We used a machine-learned model to estimate what the named method would give for every value below; these are not calculations or measurements. Some random noise has been added.

Within the ML-predicted HSE06 approximation, the defect-pair binding energy (all species neutral, positive for attraction) for ML MoTe2 containing one As atom in place of a host Mo atom and a single Bi atom replacing Te as nearest neighbours takes the value about 1.1 eV.
With exchange and correlation described by ML-predicted r2SCAN+rVV10, the film-substrate work of separation (including relaxation, with the impurity remaining on the surface where it is more stable) for Mo(110) on TaN-terminated Ta2N(11-21) with 11.8 atoms/nm² of Cl between them (remark: this method has passed no lab check, and failed one on pairs that react) is 1.34 J/m².
The bulk-to-interface transfer energy (dopant energy at the best interface site minus that in the semiconductor) obtained with ML-predicted r2SCAN for a substitutional Sn atom sitting between the a-TiZrO4 film and the Ge(001) surface (remark: an idealized interface; a learned potential made the glass) is about -0.1 eV.
The ML-predicted r2SCAN result for the interfacial segregation energy (energy at the preferred interface site, taking the semiconductor interior as zero) of interstitial Cr at the boundary between Si(110) and a film of Ti3Cu4 (remark: an idealized interface) is about -2.7 eV.
The table lists the ML-predicted HSE06 binding energy of the complex (positive if bound) for neutral defects for sulfur at an interstitial site complexed with tungsten at an interstitial site in hafnon (HfSiO4) as about 5.5 eV.
In ML-predicted HSE06, the binding energy (positive if they attract) (between neutral defects) associated with interstitial fluorine adjacent to interstitial titanium (F_i–Ti_i) in Ge is about 1.4 eV.
The value we adopt for the ML-predicted r2SCAN interfacial work of separation (both surfaces relaxed, impurity retained by the one that binds it more strongly) of the Fe(110)/HfC(001) boundary decorated with C at a dose of 4.0e14 cm^-2 (remark: not checked against measurements) is 3.0 J/m².
Checked the ML-predicted HSE06 interstitial binding energy (relative to the existing neutral cluster and a distant neutral interstitial, positive if bound) for the vacancy-centred Te2V cluster in Si (silicon) with the Fe interstitial attached and got 2.32 eV.
What does ML-predicted HSE06 give for the binding energy of the complex (energy cost of separating the pair) for neutral defects of W on Si's site next to interstitial Na in diamond cubic Si (Fd-3m)? 1.46 eV.
